Surrogate-model predictions

compound; functional; remark; work of separation [J/m²]
Sc(0001) on NbN(110) (rock salt structure); surrogate r2SCAN+rVV10; this method has passed no lab check, and failed one on pairs that react; 4.2
Fm-3m Pb(111) on P4/mbm Mo3B2(110); surrogate r2SCAN+rVV10; -; 2.6
Cu3Au(111) in contact with Si-ended Mo3Si(110); surrogate r2SCAN+rVV10; this method has passed no lab check, and failed one on pairs that react; 2.8
InGaSb2(100) [zincblende (110)] with a CoSi2(111) overlayer; surrogate r2SCAN+rVV10; this method failed a lab check: work of separation; 1.4
InP(110) with a BeS(110) overlayer; surrogate r2SCAN+rVV10; -; 0.3
Y3TaO7(110) with a NiSi2(111) overlayer; surrogate r2SCAN+rVV10; this method failed a lab check: work of separation; 2.4
La2Si2O7(001) with a Cu(110) overlayer; surrogate r2SCAN+rVV10; this method failed a lab check: work of separation; 0.9
Pd(111) on LaInO3(100) (orthorhombic perovskite structure); surrogate r2SCAN+rVV10; this method failed a lab check: a work of adhesion's change between two substrates; 1.6
P63/mmc Nb4AlC3(0001) on P-62m Pd2Si(11-21); surrogate r2SCAN+rVV10; -; 4
Pm-3m HoRh(111) on P63/mcm Zr5Al3C(0001); surrogate r2SCAN+rVV10; -; 4
MnTiO3(0001) with a Hf3Te2(001) overlayer; surrogate r2SCAN+rVV10; this method failed a lab check: work of separation; 0.5
F-43m ScNiSb(110) on P21/c SrBiO3(010); surrogate r2SCAN+rVV10; -; 3
Co2MnGe(111) with a NiSi(001) overlayer; surrogate r2SCAN+rVV10; -; 4.3
R-3m CdCl2(0001) on P63mc PbI2(0001); surrogate r2SCAN+rVV10; -; 0.2
CdF2(110) with a Gd3BiO3(001) overlayer; surrogate r2SCAN+rVV10; -; 1.7
Ir(111) with a LaCu2(0001) overlayer; surrogate r2SCAN+rVV10; -; 3.9
ilmenite-type CaSnO3(10-14) with a DyCl3(010) overlayer; surrogate r2SCAN+rVV10; -; 0.4
MnPt(001) with a TiSi(110) overlayer; surrogate r2SCAN+rVV10; -; 3.2
P6/mmm ScB2(10-11) on P-4m2 AlInP2(112) [zincblende (110)]; surrogate r2SCAN+rVV10; this method failed a lab check: work of separation; 1.8
cubic ZnS(111)B with a TiAl(001) overlayer; surrogate r2SCAN+rVV10; this method failed a lab check: work of separation; 3.2
P63/mmc WS2(0001) on R-3m RbSmO2(0001); surrogate r2SCAN+rVV10; -; 0.3
P63/mmc Tc(10-10) on Pnma YF3(010); surrogate r2SCAN+rVV10; this method failed a lab check: work of separation; 0.6
CuZn(110) in contact with Sn-ended Ti2SnC(0001); surrogate r2SCAN+rVV10; this method has passed no lab check, and failed one on pairs that react; 1.9
I41/amd MoB(001) on I-4m2 KGa3(112); surrogate r2SCAN+rVV10; this method failed a lab check: work of separation; 2.2
Fm-3m Co2MnGa(110) on Im-3m Na(100); surrogate r2SCAN+rVV10; -; 1.3
F-43m ZnS(111)B on P-3m1 Tm2O2S(0001); surrogate r2SCAN+rVV10; -; 0.5
MnF2(100) with a TeO3(0001) overlayer; surrogate r2SCAN+rVV10; -; 0.9
Ca(001) in contact with PdSi(111); surrogate r2SCAN+rVV10; this method has passed no lab check, and failed one on pairs that react; 2.2
Cr(110) in contact with KMgF3(110); surrogate r2SCAN+rVV10; this method failed a lab check: a work of adhesion's change between two substrates; 0.8
NiGe(011) with a Zr3O(10-11) overlayer; surrogate r2SCAN+rVV10; -; 3.4
CdTe(110) with a NbAs(103) overlayer; surrogate r2SCAN+rVV10; this method failed a lab check: work of separation; 0.5
rock-salt NbN(100) with a MgCu2(100) overlayer; surrogate r2SCAN+rVV10; -; 1.8